Estimated by a model fitted to DFT

Compound & Theory & Remark & Work of separation [J/m²] \\
\hline
P-6m2 NbN(10-10) on Ccce AuSn4(010) & ML-predicted r²SCAN+rVV10 & - & 0.97 \\
P6/mmm NbB2(11-20) on P63/mmc Ti2GaC(0001) & ML-predicted r²SCAN+rVV10 & - & 4.58 \\
P4/mmm TiAl (110) covered by Pnnm CuSe$_{2}$ (010) & ML-predicted r²SCAN+rVV10 & - & 2.66 \\
P4$_{1}$2$_{1}$2 Ti$_{5}$Si$_{4}$ (100) covered by Fm-3m Co$_{2}$MnSi (111) & ML-predicted r²SCAN+rVV10 & - & 4.58 \\
Na (110)/RhSi (001) interface & ML-predicted r²SCAN+rVV10 & this method has passed no lab check, and failed one on pairs that react & 1.46 \\
Cmcm TaB(010) on P21/c HfO2(11-1) & ML-predicted r²SCAN+rVV10 & this method failed a lab check: work of separation & 2.59 \\
Fddd SrN$_{6}$ (001) covered by Pm-3m SrTl (110) & ML-predicted r²SCAN+rVV10 & this method failed a lab check: work of separation & 0.78 \\
I-42d AgInSe$_{2}$ (101) covered by P4/mbm Nb$_{3}$B$_{2}$ (110) & ML-predicted r²SCAN+rVV10 & this method failed a lab check: work of separation & 2.93 \\
R-3m NaLuS$_{2}$ (10-14) covered by P4$_{2}$/nmc ZrO$_{2}$ (100) & ML-predicted r²SCAN+rVV10 & - & 0.85 \\
P4/mbm Mo$_{3}$B$_{2}$ (100) covered by P6$_{3}$/mmc PdTe (10-11) & ML-predicted r²SCAN+rVV10 & - & 2.87 \\
Pm-3m Sr$_{3}$SnO (100) covered by Fm-3m La (100) & ML-predicted r²SCAN+rVV10 & - & 1.69 \\
R-3c AlF$_{3}$ (0001) covered by Fm-3m CoSi$_{2}$ (111) & ML-predicted r²SCAN+rVV10 & this method failed a lab check: work of separation & 0.51 \\
Pnnm RuP2(010) on R-3c NaNO3(0001) & ML-predicted r²SCAN+rVV10 & - & 1.35 \\
P4/nmm AcOCl (001) covered by Fm-3m ScSb (100) & ML-predicted r²SCAN+rVV10 & this method failed a lab check: work of separation & 0.9 \\
P6422 TaSi2(0001) on P4/nmm NdSF(001) & ML-predicted r²SCAN+rVV10 & this method failed a lab check: work of separation & 1.45 \\
P4/mmm FeNi(001) on P63/mmc Zn(0001) & ML-predicted r²SCAN+rVV10 & - & 2.93 \\
P63/mmc SrAgP(10-14) on Pm-3m CsAu(110) & ML-predicted r²SCAN+rVV10 & - & 0.77 \\
Pnnm PtGe2(010) on Fm-3m Rb2Se(111) & ML-predicted r²SCAN+rVV10 & this method failed a lab check: work of separation & 0.35 \\
I4/mcm Fe2B(001) on Pm-3n Nb3Sn(110) & ML-predicted r²SCAN+rVV10 & - & 4.62 \\
P63/mmc Mg(0001) on P2/c YTaO4(010) & ML-predicted r²SCAN+rVV10 & this method failed a lab check: work of separation & 0.63 \\
Cm ScAl$_{3}$N$_{4}$ (010) [wurtzite (11-20)] covered by R-3m B$_{13}$C$_{2}$ (0001) & ML-predicted r²SCAN+rVV10 & this method failed a lab check: work of separation & 3.48 \\
I4$_{1}$/amd ScVO$_{4}$ (101) covered by Pm-3m Fe$_{4}$N (110) & ML-predicted r²SCAN+rVV10 & this method failed a lab check: work of separation & 1.78 \\
Ia-3 La$_{2}$O$_{3}$ (110) covered by R3m BaTiO$_{3}$ (11-20) & ML-predicted r²SCAN+rVV10 & - & 1.33 \\
Pm-3m BaZrO$_{3}$ (110) covered by Fm-3m TbAs (100) & ML-predicted r²SCAN+rVV10 & this method failed a lab check: work of separation & 0.86 \\